{"formula": "indium gallium zinc oxide", "sg": "No. 8", "case": "(0 2 1) face, from the bulk band edges", "xc": "ML-r²SCAN", "ionization energy [eV]": 6.6}
{"formula": "LaTiNbO₆", "sg": "No. 5", "case": "(0 0 1) face, from the bulk band edges", "xc": "ML-r²SCAN", "ionization energy [eV]": 5.5}
{"formula": "BaCdCa₂Se₄", "sg": "No. 10", "case": "(1 1 1) face, from the bulk band edges", "xc": "ML-HSE06", "ionization energy [eV]": 5.0}
{"formula": "Sr2InF7", "sg": "P21/c", "case": "(001) surface, from the bulk band edges", "xc": "ML-r²SCAN", "ionization energy [eV]": 7.8}
{"formula": "SrYScTe₄", "sg": "No. 10", "case": "(1 0 0) face, from the bulk band edges", "xc": "ML-r²SCAN+rVV10", "ionization energy [eV]": 4.0}
{"formula": "calcium sulphide", "sg": "No. 63", "case": "(0 1 0) face, from the bulk band edges", "xc": "ML-HSE06", "ionization energy [eV]": 5.1}
{"formula": "yttrium oxytungstate", "sg": "No. 136", "case": "(1 1 0) face, from the bulk band edges", "xc": "ML-r²SCAN", "ionization energy [eV]": 7.1}
{"formula": "Mg₄TeSe₂S", "sg": "No. 115", "case": "(1 0 0) face, from the bulk band edges", "xc": "ML-r²SCAN+rVV10", "ionization energy [eV]": 5.9}